Machine-learning estimates, not calculations

When orthorhombic BaPd(010) grown on cubic K2O(110) is calculated with estimated r2SCAN+rVV10 (remark: this method failed a lab check: work of separation), the work of separation is 0.85 J m⁻².